Surrogate-model predictions for real and hypothetical materials (not simulated directly)

Formula; Space group; Case; Theory; Remark; Result
Ir; No. 194; dilute solid solution of niobium; ML-r2SCAN+rVV10; -; heat of solution from its element -2.10 eV
Zr₂MoCo; No. 123; -; ML-r2SCAN; -; plasma frequency 4.63 eV
Ba3V2O8; R-3m; -; ML-r2SCANh; without LO-TO splitting; top optical phonon 896 cm⁻¹
NiPt2Bi3; Pnma; neutral Ni vacancy, Ni-rich; ML-r2SCAN; -; defect formation energy 0.26 eV
Lu2SCl4; P-1; -; ML-r2SCAN; without LO-TO splitting; top optical phonon 346 cm⁻¹
hexagonal PtSb (10-10) deposited on rhombohedral LaAlO₃ (01-12); -; -; ML-r2SCAN+rVV10 with HSE06 band edges; this method failed a lab check; electron barrier 2.61 eV
SrAcFeO₄; No. 107; -; ML-r2SCAN+U; -; estimated band gap 2.71 eV
Pt(P) alloy at 850 K; -; -; ML-r2SCAN; -; free energy of segregation to grain boundaries -1.38 eV
Ta₃Zn₄; No. 139; (100)-oriented surface; ML-r2SCAN; -; work function 4.02 eV
Fm-3m Cu(110) on Fm-3m Rh2P(110); -; -; ML-r2SCAN+rVV10; this method failed a lab check; work of separation 3.30 J/m²
non-crystalline boron-phosphorus-nitrogen-hydrogen (24 at.% B, 51 at.% P, 9 at.% N and 16 at.% H, 2.766 g/cm3); -; -; ML-r2SCAN+rVV10; a learned potential made the glass; Young's modulus 188 GPa
Pt₂Si/4H-SiC (000-1) Schottky contact; -; -; ML-r2SCAN; -; interface energy 1.35 J/m²